Estimates, from a fitted model

# ML-estimated enthalpy of formation ΔH_f [eV per atom]
NaScH4, -0.46
SrCe0.97Y0.03O2.975, -3.5
Rb2ReBBr9, -1.0
Co3.49Mo9.51, 0.00
Ru5Te4, -0.25
Y2ZnO4, -3.3
Ca2La4CeO10, -3.7
CePt2, -1.1
Gd2HgO4, -2.9
germanium(II) oxide (GeO), -1.4
In2Sn2O7, -1.9
Pt0.1Pd0.9Pb2, -0.26
Rb6BaO4, -1.5
Fe0.05Cr1.95O3, -2.3
Se2I, 0.00
O8V2W, -2.2
rubidium phosphide (Rb3P), -0.34
NaCaCl3, -2.5
RhSi2, -0.50
RbCoPO4, -2.3
Cs2NaErI6, -1.7
Si2Pd, -0.33
sodium hexafluorogallate (Na3GaF6), -3.1
Cs4SrO4, -1.6